Every entry in this file is a machine-learned estimate of what the listed functional would return, not a calculated or measured result. Some random noise has been added.

For an overlayer of Ir(111) on BaO-terminated BaSnO3(001) (cubic perovskite structure) with a sheet density of 6.9e14 S atoms per cm² at the buried interface (remark: this method failed a lab check: a work of adhesion's change between two substrates), we find the ML-estimated r²SCAN+rVV10 relaxed work of separation (impurity left on the energetically preferred surface) to be about 0.4 J/m².
For the Au(111)-on-Nb-terminated NbB2(0001) (aluminium diboride structure) interface carrying 11.0 Cl atoms per square nanometre (remark: this method has passed no lab check, and failed one on pairs that react), the ML-estimated r²SCAN+rVV10 interfacial work of separation is about 0.53 J/m².
[ML-estimated r²SCAN] The relaxed work of separation (impurity left on the energetically preferred surface) for the Au(001)/WB(112) (α-MoB structure) stack with a sheet density of 1.2e15 H atoms per cm² between the layers (remark: not checked against measurements) is 0.90 J/m².
If you need the relaxed film-substrate work of separation for a layer of CuAu(101) on a substrate of NaF(001) (rock salt structure) with 7.2 atoms/nm² of O sandwiched between them (remark: not checked against measurements), ML-estimated r²SCAN gives about 0.0 J/m².
Density functional theory with ML-estimated r²SCAN puts the film-substrate work of separation (including relaxation, with the impurity remaining on the surface where it is more stable) for the Bi(0001)/CoSi2(110) (fluorite structure) boundary decorated with 1.3e15 F atoms per square centimetre (remark: not checked against measurements) at 0.1 J/m².
We consider an interface holding 13.2 atoms of S per square nanometre between Mo(110) and Sc2O3(110) (bixbyite structure) (remark: this method failed a lab check: a work of adhesion's change between two substrates), for which the ML-estimated r²SCAN+rVV10 relaxed interfacial work of separation is 0.7 J/m².
Using ML-estimated r²SCAN, we find that the work of separation (relaxed separated slabs minus the joined interface, per unit area, with the impurity on its preferred side) for the Cu(001)/W5Si3(101) (W5Si3 structure) junction incorporating 5.8 atoms of S per square nanometre (remark: not checked against measurements) is 1.15 J/m².
Turning to the interface between Pd(111) and ZnO(10-10) (wurtzite structure) containing 7.0 F atoms per square nanometre (remark: this method failed a lab check: a work of adhesion's change between two substrates), the ML-estimated r²SCAN+rVV10 work of adhesion (energy per area to part the interface into relaxed surfaces, leaving the impurity where the energy is lower) amounts to about 1.07 J/m².
Result for the Ru(0001)/B-terminated ScB2(11-21) (aluminium diboride structure) boundary decorated with an amount of C equivalent to 0.20 ML (remark: not checked against measurements), ML-estimated r²SCAN level, interfacial work of separation (both surfaces relaxed, impurity retained by the one that binds it more strongly): 3.7 J/m².
With ML-estimated r²SCAN+rVV10, the relaxed separation work (lower of the values for leaving the impurity on the film or on the substrate) for Ag(111) deposited over 1/3 ML of Si on Ca-terminated CaTiO3(010) (orthorhombic perovskite structure) (remark: this method failed a lab check: a work of adhesion's change between two substrates) is 1.29 J/m².
Result for the interface between Ir(001) and LiTaO3(10-10) (lithium niobate structure) containing Al at 3/4 monolayer coverage (remark: not checked against measurements), ML-estimated r²SCAN level, relaxed work of separation: about 1.5 J/m².
In the case of Rh(001) on HfO2(001) (tetragonal zirconia structure) with O at 9.4 atoms per nm² trapped beneath the film (remark: this method failed a lab check: a work of adhesion's change between two substrates), the work of separation (relaxed, with the impurity staying on whichever surface gives the lower energy) from ML-estimated r²SCAN+rVV10 is 1.2 J/m².
The work of adhesion (energy per area to part the interface into relaxed surfaces, leaving the impurity where the energy is lower) that ML-estimated r²SCAN+rVV10 assigns to the interface between Rh(001) and Ga2O3(100) (β-gallia structure) containing N at an areal density of 8.5 nm^-2 (remark: this method failed a lab check: a work of adhesion's change between two substrates) is 0.7 J/m².
